# Predictions of a model fitted to DFT for possibly hypothetical materials

[ML-r2SCAN+rVV10] KGaAl2F8 (R-3): effective hole mass parallel to the ab plane = 5.7 mₑ
[ML-r2SCAN+rVV10] Sr8P5F (I-4): effective hole mass parallel to the ab plane = 0.77 mₑ
[ML-r2SCAN meta-GGA] Au₂NiF₈ (I-4, tetragonal): effective hole mass parallel to the ab plane = 11.5 mₑ
[ML-r2SCAN+rVV10] BiK₂Rb₄Sb (P-6m2, hexagonal): effective hole mass parallel to the ab plane = 2.80 mₑ
[ML-r2SCAN meta-GGA] CdSr₃Na₃K₃SiO₁₅ (I4mm, tetragonal): effective hole mass parallel to the ab plane = 4.0 mₑ
[ML-r2SCAN meta-GGA] potassium aluminum tetrafluoride (KAlF₄) (P4/mbm, tetragonal): effective hole mass parallel to the ab plane = 5.7 mₑ
[ML-r2SCAN+rVV10] MgAg₂SiSe₄ (I-4, tetragonal): effective hole mass parallel to the ab plane = 1.37 mₑ
[ML-r2SCAN meta-GGA] Y2Al9Cu3TeAs6Se8 (R-3): effective hole mass parallel to the ab plane = 0.69 mₑ
[ML-r2SCAN+rVV10] InLaBa₃Se₆ (R-3c, rhombohedral): effective hole mass parallel to the ab plane = 2.18 mₑ
[ML-r2SCAN meta-GGA] Cr₂AgK₃O₈ (P-3m1, trigonal): effective hole mass parallel to the ab plane = 10.0 mₑ
[ML-r2SCAN meta-GGA] VAlY₃N₇ (P6₃, hexagonal): effective hole mass parallel to the ab plane = 2.47 mₑ
[ML-r2SCAN+rVV10] UAgRbCl₆ (P-31c, trigonal): effective hole mass parallel to the ab plane = 20.6 mₑ
[ML-r2SCAN+rVV10] SnInCd₂Tl₂Cl₉ (P-3m1, trigonal): effective hole mass parallel to the ab plane = 1.37 mₑ
[ML-r2SCAN+rVV10] UZnPb₂S₆ (R3, rhombohedral): effective hole mass parallel to the ab plane = 2.25 mₑ
[ML-r2SCAN+rVV10] CdZn₂Al₃As₅ (I4₁/acd, tetragonal): effective hole mass parallel to the ab plane = 0.55 mₑ
[ML-r2SCAN+rVV10] CaSrBaCl₆ (P-31c, trigonal): effective hole mass parallel to the ab plane = 7.4 mₑ